Machine-learning estimates for possibly hypothetical materials

RbAgZr₂F₁₁ (rubidium silver zirconium fluoride) (space group #2) by ML-r2SCAN (remark: without LO-TO splitting) -> ω_max(Γ) 615 cm^-1
Ga1 Se6 Sn1 Sr1 Zn1 (space group #125), single Zn ↔ Ga site swap, charge: 0 by ML-r²SCAN+rVV10 -> E_f (close antisite pair) 0.38 eV
glassy HfCaAlOxNy (Hf:Ca:Al = 50:40:10, O:N = 56:44) by ML-r²SCAN with HSE06's shift (remark: a learned potential made the glass; this method failed a lab check) -> estimated optical gap E_opt from Tauc extrapolation 3.47 eV
glassy AlSiOxNy (Al:Si = 84:16, O:N = 50:50) by ML-r2SCAN (remark: a learned potential made the glass) -> total dielectric constant (electronic + ionic) 9.3
Cu4SnP10 (space group R3m), interstitial H, in the growth that favours it most by ML-r²SCAN with HSE06 band edges (remark: further charges may be stable) -> defect formation energy with EF halfway between the VBM and CBM 1.13 eV
Bi in the Ni matrix (T = 750 K) by ML-r2SCAN -> grain boundary segregation free energy -1.14 eV
B2 Ca3 S6(0 0 1) (space group #15), from the bulk band edges by ML-HSE06 -> ionization potential (IP) 5.90 eV
Cs2PaF7 (space group C2/c), (20-1) surface, from the bulk band edges by ML-HSE06 -> ionization potential (IP) 9.47 eV
Au(001) on ThO2(111) (fluorite structure) by ML-r²SCAN+rVV10 with HSE06 band edges -> n-type SBH 3.19 eV
TiO2 (space group P21/c), (100) surface, from the bulk band edges by ML-r2SCAN -> ionization potential (IP) 7.98 eV
Cs2 La2 Si1 Sn6 (space group #6), at 300 K by ML-r2SCAN -> kL (no isotope scattering) 0.64 W m⁻¹ K⁻¹
C2 Ho1 K1 O6 (space group #15) by ML-r2SCAN -> K0 63 GPa
ZrTi₂N (zirconium titanium nitride) (space group #65), (1 0 0) face by ML-RPBE -> energy of hydrogen adsorption with the revised Perdew–Burke–Ernzerhof (RPBE) functional -1.02 eV
NaZrCl6 (space group P1) by ML-r2SCAN -> static dielectric constant 6.45
RbNaMg₂I₆ (rubidium sodium magnesium iodide) (space group #2) by ML-r2SCAN (remark: without LO-TO splitting) -> ω_max(Γ) 256 cm^-1
S9 Sb8 Te3 (space group #2), single S ↔ Te site swap, charge: 0 by ML-r²SCAN+rVV10 -> E_f (close antisite pair) -0.07 eV